Predictions of a model fitted to DFT for known or invented materials:

- P-4m2 InGaAs2(100) [zincblende (110)] on Fm-3m CaS(100): ML-r²SCAN+rVV10 interface dipole Δ 1.03 eV
- Pmmm KAuO2(010) on F-43m NbFeSb(100): ML-r²SCAN+rVV10 interface dipole Δ -2.09 eV
- Fm-3m RbH(100) on P212121 Ag2SiO3(001): ML-r²SCAN+rVV10 interface dipole Δ -2.58 eV
- F-43m GaAs(111)B on Fm-3m Mg2Ge(111): ML-r²SCAN+rVV10 interface dipole Δ 1.43 eV
- P4_2/mnm SnO2(100) on Fm-3m MgO(100): ML-r²SCAN+rVV10 interface dipole Δ 1.95 eV
- F-43m BeTe(110) on P3_121 Te(10-10): ML-r²SCAN+rVV10 interface dipole Δ 0.13 eV
- Pm-3m Ti3AlC(100) on P-3m1 SnS2(0001): ML-r²SCAN+rVV10 interface dipole Δ -1.56 eV
- Fm-3m AgBr(110) on Pnma SnS(100): ML-r²SCAN+rVV10 interface dipole Δ 1.10 eV